A fitted model's guesses for possibly hypothetical materials:

With ML-r²SCAN, we obtain for a-Zr₂₁.₇Ti₆.₅Bi₃.₇Hf₂O₆₆ (remark: a learned potential made the glass) a static dielectric constant ε_0 of 25. With ML-r²SCAN, we obtain for a-BN:H (43 at.% B, 13 at.% N and 44 at.% H, 2.368 g/cm3) (remark: a learned potential made the glass) a static dielectric constant ε_0 of 9. With ML-r²SCAN, we obtain for a-Zr₃₁.₆Ba₇.₉O₃₉.₃N₂₁.₂ (remark: a learned potential made the glass) a static dielectric constant ε_0 of 23. Calculations on a-In₃₂.₆P₅.₃O₆₂.₁ with ML-r²SCAN (remark: a learned potential made the glass) yield a static dielectric constant ε_0 of 15.